Estimates, from a fitted model

Columns: ML-estimated formation enthalpy per atom [eV/atom]; ML-estimated polycrystalline shear modulus [gigapascals]; ML-estimated thermal conductivity [W/(m K)]
CoBO3: -1.95 120 23
K9Mo3N5O6: -1.32 14 1.9
Ir0.11Co0.89O2: -1.01 47 13
BMg: -0.17 66 90
BaCaF4: -4.23 31 3.3
TiSTe: -1.13 21 4.2
AsPt: -0.43 34 20
C3Ce5Mn4Si4: -0.62 57 3.6
Cl6Na2Re: -1.40 7.8 1.0
As2S: -0.13 10 2.9
AuCdCl6Rb: -1.09 7.1 0.8
Rb7ErRe3F22: -2.91 14 1.0
La3Lu3Rh4O15: -2.71 69 2.4
H2INaO: -1.20 7.4 1.2
Ag2FeSe4Sn: -0.31 15 0.72
Cd0.05Mg0.95HF (P42/mnm): -2.09 42 5.9